Values estimated by a neural network (not calculations)

Formula  Space group  Case  Functional  Remark  Result
orthorhombic CeF5K (101) surface  Immm, No. 71  -  ML-DFT (r2SCAN)  -  γ_surf 0.22 J/m²
orthorhombic BaOsTa (010) surface  Cmcm, No. 63  -  an ML model of the study of adsorption in HSE06 (starting from r2SCAN's structures)  -  OH adsorption energy (HSE06) -1.68 eV
orthorhombic LuO7RbSb2  Ima2, No. 46  -  ML-B3LYP  -  high-frequency relative permittivity 3.34
tetragonal BP  P4_2/mnm, No. 136  -  ML-DFT (r2SCAN)  -  estimated energy gap 0.81 eV
monoclinic Bi2O9Sc4  C2/m, No. 12  T = 300 K  ML-r2SCAN+U  -  lattice contribution to thermal conductivity in the isotopically pure limit 3.6 W/(m·K)
cubic Ni2OPb4  Fd-3m, No. 227  Ni_Pb + Pb_Ni antisite pair, charge: 0  ML-DFT (r2SCAN)  -  formation energy of a close antisite pair 2.24 eV
Cmcm ZrSi2(010) on Cmc21 Ca3Ti2O7(100), fit 2  -  -  ML-r2SCAN+rVV10 with HSE06 band edges  this method failed a lab check  electron Schottky barrier 0.23 eV
orthorhombic O4SiSr2 (001) surface  Pbam, No. 55  -  ML-r2SCAN+rVV10  -  γ_surf 0.74 J/m²
La2Zn5AlB2  P4/mbm  neutral Zn vacancy, Zn-rich  ML-DFT (r2SCAN)  -  defect formation enthalpy ΔH_f 0.67 eV
triclinic AtGeO8Se2  P-1, No. 2  -  ML-DFT (r2SCAN)  -  enthalpy of formation -0.83 eV atom⁻¹
orthorhombic GePTe2Y4 (011) surface  Amm2, No. 38  -  ML-DFT (r2SCAN)  -  γ_surf 0.83 J/m²
tetragonal As9Ce7S23Te (001) surface  P4/n, No. 85  from the bulk band edges  ML-r2SCAN+rVV10  -  ionization potential 5.25 eV